Estimates for ideal, clean interfaces

[surrogate r2SCAN+rVV10] film of copper monotelluride (001) (Pmmn) on beryllium telluride (100) (F-43m) (remark: this method failed a lab check: work of separation): ideal work of separation (W_sep) = 0.32 J m⁻²
[surrogate r2SCAN+rVV10] film of titanium monosilicide (110) (Pnma) on silica(110) (I-42d) (remark: this method failed a lab check: work of separation): ideal work of separation (W_sep) = 1.74 J m⁻²
[surrogate r2SCAN+rVV10] film of tetrairon nitride (100) (Pm-3m) on scandium diboride (11-20) (P6/mmm): ideal work of separation (W_sep) = 4.81 J m⁻²
[surrogate r2SCAN+rVV10] film of ScPt3(111) (Pm-3m) on gallium(II) sulfide (0001) (P63/mmc) (remark: this method failed a lab check: work of separation): ideal work of separation (W_sep) = 0.83 J m⁻²
[surrogate r2SCAN+rVV10] film of molybdenum phosphide (0001) (P-6m2) on chrome carbide (101) (Pnma): ideal work of separation (W_sep) = 5.06 J m⁻²
[surrogate r2SCAN+rVV10] film of AlInAs2(001) (P-4m2) [zincblende (100)] on strontium hafnate (101) (Pnma): ideal work of separation (W_sep) = 1.16 J m⁻²
[surrogate r2SCAN+rVV10] film of MgTe2O5(001) (Pbcn) on germanium telluride (11-20) (R3m): ideal work of separation (W_sep) = 0.35 J m⁻²
[surrogate r2SCAN+rVV10] iron(110) in contact with sodium fluoride (110) (rock salt type) (remark: this method failed a lab check: a work of adhesion's change between two substrates): separation work = 0.81 J m⁻²
[surrogate r2SCAN+rVV10] film of calcium stannate (10-14) (R-3) on Ba3As2O8(01-12) (R-3m): ideal work of separation (W_sep) = 1.14 J m⁻²
[surrogate r2SCAN+rVV10] Hf(0001) on TaB(111) (CrB structure) (remark: this method has passed no lab check, and failed one on pairs that react): separation work = 4.88 J m⁻²
[surrogate r2SCAN+rVV10] film of NbRh3(111) (Pm-3m) on gadolinium orthogallate (110) (Pnma) (remark: this method failed a lab check: work of separation): ideal work of separation (W_sep) = 2.33 J m⁻²
[surrogate r2SCAN+rVV10] film of SrBiO3(011) (P21/c) on silicon carbide (111)B (F-43m): ideal work of separation (W_sep) = 2.65 J m⁻²
[surrogate r2SCAN+rVV10] film of Ba2ZrO4(001) (I4/mmm) on NaMgAs(101) (P4/nmm): ideal work of separation (W_sep) = 1.38 J m⁻²
[surrogate r2SCAN+rVV10] Fm-3m Pd(100) on R32 Ni3Se2(11-20): ideal work of separation (W_sep) = 3.17 J m⁻²
[surrogate r2SCAN+rVV10] film of LaGa2(0001) (P6/mmm) on alumina(0001) (R-3c) (remark: this method failed a lab check: work of separation): ideal work of separation (W_sep) = 2.09 J m⁻²
[surrogate r2SCAN+rVV10] film of niobium monoxide (110) (Pm-3m) on Si2CN4(100) (Aea2) (remark: this method failed a lab check: work of separation): ideal work of separation (W_sep) = 1.75 J m⁻²
[surrogate r2SCAN+rVV10] P4/mmm FePt(100) on Cmcm BaZnOS(001) (remark: this method failed a lab check: work of separation): ideal work of separation (W_sep) = 1.18 J m⁻²
[surrogate r2SCAN+rVV10] film of barium metaniobate (010) (C2221) on scandium niobate (110) (P2/c): ideal work of separation (W_sep) = 0.91 J m⁻²
[surrogate r2SCAN+rVV10] film of potassium(110) (Im-3m) on Ag2BaS2(0001) (P-3m1) (remark: this method failed a lab check: work of separation): ideal work of separation (W_sep) = 0.48 J m⁻²
[surrogate r2SCAN+rVV10] Fd-3m Si(111) on R-3m RbTmO2(10-14): ideal work of separation (W_sep) = 1.35 J m⁻²
[surrogate r2SCAN+rVV10] film of Mo3Te4(10-11) (R-3) on barium hexafluorosilicate (10-10) (R-3m) (remark: this method failed a lab check: work of separation): ideal work of separation (W_sep) = 0.36 J m⁻²
[surrogate r2SCAN+rVV10] film of ZrRu(111) (Pm-3m) on cobalt distannide (110) (I4/mcm): ideal work of separation (W_sep) = 3.54 J m⁻²
[surrogate r2SCAN+rVV10] Pm-3m LaCd(110) on Cmcm NiB(111): ideal work of separation (W_sep) = 2.67 J m⁻²
[surrogate r2SCAN+rVV10] film of KAgO(101) (I4/mmm) on tin selenide (111) (Cmcm): ideal work of separation (W_sep) = 0.55 J m⁻²
[surrogate r2SCAN+rVV10] film of lanthanum aluminate (01-12) (R-3c) on barium antimonate (10-12) (P-31m): ideal work of separation (W_sep) = 2.27 J m⁻²
[surrogate r2SCAN+rVV10] P-6m2 LiPd(10-10) on R-3m PtCoO2(0001): ideal work of separation (W_sep) = 4.48 J m⁻²
[surrogate r2SCAN+rVV10] film of CuAu3(100) (Pm-3m) on zirconium ditelluride (0001) (P-3m1): ideal work of separation (W_sep) = 1.05 J m⁻²
[surrogate r2SCAN+rVV10] film of yttrium dihydride (111) (Fm-3m) on zinc fluoride (100) (P42/mnm) (remark: this method failed a lab check: work of separation): ideal work of separation (W_sep) = 1.35 J m⁻²
[surrogate r2SCAN+rVV10] P42/nmc Nb4O5(201) on Fd-3m Si(111) (remark: this method failed a lab check: work of separation): ideal work of separation (W_sep) = 2.08 J m⁻²
[surrogate r2SCAN+rVV10] Pm-3m CoAl(110) on P42/mmc PtS(001) (remark: this method failed a lab check: work of separation): ideal work of separation (W_sep) = 2.05 J m⁻²
[surrogate r2SCAN+rVV10] film of scandium antimonide (100) (Fm-3m) on LuMg(100) (Pm-3m): ideal work of separation (W_sep) = 1.91 J m⁻²
[surrogate r2SCAN+rVV10] film of copper(110) (Fm-3m) on silver aluminate (10-10) (P63/mmc) (remark: this method failed a lab check: work of separation): ideal work of separation (W_sep) = 1.23 J m⁻²